## Ru(0001) bonded to rutile-type TiO2(101)
ML-r2SCAN+rVV10 with HSE06 band edges results
n-type Schottky barrier height: 0.75 eV

## Na(110) bonded to Sc2Si2O7(110)
ML-r2SCAN+rVV10 with HSE06 band edges results
n-type Schottky barrier height: 0.92 eV

## Ga(010) on Si3N4(10−10) (β-silicon nitride structure)
ML-r2SCAN+rVV10 with HSE06 band edges results
n-type Schottky barrier height: 3.30 eV

## Re(0001) bonded to YTaO4(010)
ML-r2SCAN+rVV10 with HSE06 band edges results
n-type Schottky barrier height: 1.17 eV

## Pt3Sn(111) bonded to TiO2-terminated BaTiO3(001)
ML-r2SCAN+rVV10 with HSE06 band edges results
n-type Schottky barrier height: 0.40 eV

## Pd(001) bonded to Zr-terminated CaZrO3(010)
ML-r2SCAN+rVV10 with HSE06 band edges results
n-type Schottky barrier height: 2.92 eV

## Na(110) bonded to ZnO(11−20)
ML-r2SCAN+rVV10 with HSE06 band edges results
n-type Schottky barrier height: -0.41 eV

## Re(0001) on LaAlO3(11−20) (rhombohedral perovskite structure)
ML-r2SCAN+rVV10 with HSE06 band edges results
n-type Schottky barrier height: 1.56 eV

## K(110) bonded to HfSiO4(101)
ML-r2SCAN+rVV10 with HSE06 band edges results
n-type Schottky barrier height: 2.32 eV

## Ru(0001) on LaAlO3(11−20) (rhombohedral perovskite structure)
ML-r2SCAN+rVV10 with HSE06 band edges results
n-type Schottky barrier height: 1.77 eV

## Al3Sc(111) bonded to baddeleyite-type ZrO2(111)
ML-r2SCAN+rVV10 with HSE06 band edges results
n-type Schottky barrier height: 1.00 eV

## Be(0001) bonded to La2O3(0001)
ML-r2SCAN+rVV10 with HSE06 band edges results
n-type Schottky barrier height: 2.31 eV

## Pd(001) bonded to Li3PO4(110)
ML-r2SCAN+rVV10 with HSE06 band edges results
n-type Schottky barrier height: 5.02 eV

## Fe(110) on YOF(0001) (rhombohedral oxyfluoride structure)
ML-r2SCAN+rVV10 with HSE06 band edges results
n-type Schottky barrier height: 2.73 eV

## Ta(110) bonded to La2SiO5(−101)
ML-r2SCAN+rVV10 with HSE06 band edges results
n-type Schottky barrier height: 2.02 eV

## Bi(0001) bonded to CdF2(111)
ML-r2SCAN+rVV10 with HSE06 band edges results
n-type Schottky barrier height: 0.45 eV